CoHf4Pd [P4/mcc] by ML-r²SCAN → plasma frequency ωp 2.3 eV
Pd13Tl3 [Amm2] by ML-r²SCAN → plasma frequency ωp 3.6 eV
HfSn4Al3 [R-3m] by ML-r²SCAN → plasma frequency ωp 5.5 eV
FeNi3Pt3Sc2 [P-6m2] by ML-r²SCAN → plasma frequency ωp 3.1 eV
Cr2FeIr9 [P4/mmm] by ML-r²SCAN → plasma frequency ωp 5.2 eV
MnNiGe [P4/nmm] by ML-r²SCAN → plasma frequency ωp 4.0 eV
Mg15In8AgRh [Pnma] by ML-r²SCAN → plasma frequency ωp 4.0 eV
Na3Os2Sb5 [P-1] by ML-r²SCAN → plasma frequency ωp 1.4 eV
Pd4Ag3Zn [P4/mmm] by ML-r²SCAN → plasma frequency ωp 6.0 eV
Cu7Ga12Mg24Sr3Zn9 [Pnma] by ML-r²SCAN → plasma frequency ωp 3.0 eV
AuCa2Pd [P21/m] by ML-r²SCAN → plasma frequency ωp 4.3 eV
CuInMg6 [P-3m1] by ML-r²SCAN → plasma frequency ωp 6.2 eV